ML estimates (not simulated directly)

We ran ML-r²SCAN on melt-quenched amorphous Fe–Cr–B (87 at.% Fe, 3 at.% Cr and 10 at.% B) (remark: a learned potential made the glass) and found that its mean bond length is 2.54 Å.
When amorphous Fe80Ti11Zr9 is calculated with ML-r²SCAN (remark: a learned potential made the glass), the mean bond length is 2.68 Å.
We ran ML-r2SCAN+rVV10 on amorphous Ta67B27W6 at 2.246 g/cm³ (remark: a learned potential made the glass) and found that its mean bond length is 2.40 Å.
We ran ML-r²SCAN on amorphous Ge35Sn65 (remark: a learned potential made the glass) and found that its mean bond length is 2.80 Å.
We ran ML-r2SCAN+rVV10 on glassy Ga–Ba–Se (21 at.% Ga, 5 at.% Ba and 74 at.% Se) (remark: a learned potential made the glass) and found that its mean bond length is 2.48 Å.
We ran ML-r2SCAN+rVV10 on glassy silicon zirconium oxide (Si0.62Zr0.38O2) (remark: a learned potential made the glass) and found that its mean bond length is 1.84 Å.
We ran ML-r2SCAN+rVV10 on amorphous Si96Hf4 oxynitride with 66% N (remark: a learned potential made the glass) and found that its mean bond length is 1.73 Å.
When glassy silicon hafnium zirconium oxide (Si0.43Hf0.31Zr0.26O2) is calculated with ML-r2SCAN+rVV10 (remark: a learned potential made the glass), the mean bond length is 1.94 Å.
When melt-quenched amorphous Cu–Ta–B (78 at.% Cu, 13 at.% Ta and 9 at.% B) is calculated with ML-r²SCAN (remark: a learned potential made the glass), the mean bond length is 2.56 Å.
We ran ML-r²SCAN on melt-quenched amorphous Fe–B–C (84 at.% Fe, 11 at.% B and 5 at.% C) (remark: a learned potential made the glass) and found that its mean bond length is 2.50 Å.
When glassy Sr–Si–Se (13 at.% Sr, 31 at.% Si and 56 at.% Se) is calculated with ML-r2SCAN+rVV10 (remark: a learned potential made the glass), the mean bond length is 2.47 Å.
We ran ML-r2SCAN+rVV10 on melt-quenched amorphous Ta–As (66 at.% Ta and 34 at.% As) (remark: a learned potential made the glass) and found that its mean bond length is 2.85 Å.
We ran ML-r2SCAN+rVV10 on glassy TaSiAlLaOx (Ta:Si:Al:La = 43:28:22:7) (remark: a learned potential made the glass) and found that its mean bond length is 1.90 Å.
We ran ML-r2SCAN+rVV10 on glassy SnCaInMgOx (Sn:Ca:In:Mg = 37:32:17:14) (remark: a learned potential made the glass) and found that its mean bond length is 2.18 Å.
When melt-quenched amorphous Ta–Zr–La (75 at.% Ta, 18 at.% Zr and 7 at.% La) is calculated with ML-r²SCAN (remark: a learned potential made the glass), the mean bond length is 3.09 Å.
When amorphous Ti64Ta15Zn21 is calculated with ML-r²SCAN (remark: a learned potential made the glass), the mean bond length is 2.87 Å.
We ran ML-r²SCAN on melt-quenched amorphous Co–Fe–B (58 at.% Co, 24 at.% Fe and 18 at.% B) (remark: a learned potential made the glass) and found that its mean bond length is 2.44 Å.
When glassy Si–P–Te–Se (26 at.% Si, 34 at.% P, 27 at.% Te and 13 at.% Se) is calculated with ML-r2SCAN+rVV10 (remark: a learned potential made the glass), the mean bond length is 2.39 Å.
When glassy Ta–O (97 at.% Ta and 3 at.% O, 2.344 g/cc) is calculated with ML-r2SCAN+rVV10 (remark: a learned potential made the glass), the mean bond length is 2.51 Å.
When amorphous In63Zn21Ge16 oxide is calculated with ML-r2SCAN+rVV10 (remark: a learned potential made the glass), the mean bond length is 2.08 Å.
When amorphous Bi56Y36Cu8 oxide is calculated with ML-r2SCAN+rVV10 (remark: a learned potential made the glass), the mean bond length is 2.26 Å.
We ran ML-r2SCAN+rVV10 on glassy Si:H (48 at.% H, 2.042 g/cc) (remark: a learned potential made the glass) and found that its mean bond length is 2.30 Å.
When glassy MgSnAlOx (Mg:Sn:Al = 50:37:13) is calculated with ML-r2SCAN+rVV10 (remark: a learned potential made the glass), the mean bond length is 2.02 Å.
When glassy YCaOx (Y:Ca = 53:47) is calculated with ML-r2SCAN+rVV10 (remark: a learned potential made the glass), the mean bond length is 2.33 Å.